A fitted model's guesses for possibly hypothetical materials.

We ran ML-r²SCAN on tetragonal Sb$_{7}$Ge (space group I4mm) and found that its net magnetic moment μ is 0.00 μ_B/atom.